# Values estimated by a neural network for materials that may not exist (not calculations)

Within ML-r2SCAN+D3, a-Ge₃₅Si₁₁Se₄₉S₅ (remark: a learned potential made the glass) is found to have a formation energy of -0.21 eV/atom.
Within ML-r2SCAN+D3, amorphous As30Se42S28 (remark: a learned potential made the glass) is found to have a formation energy of 0.00 eV/atom.
Within ML-r²SCAN, a-Si₀.₈₄Ti₀.₁₂La₀.₀₄O₁.₂₉₇N₀.₄₅₆ (remark: a learned potential made the glass) is found to have a formation energy of -2.40 eV/atom.
a-(SiO₂)₀.₆₅₈(Ta₂O₅)₀.₂₁₅(Y₂O₃)₀.₁₂₈ was studied in ML-r²SCAN (remark: a learned potential made the glass), where its formation energy equals -3.08 eV/atom.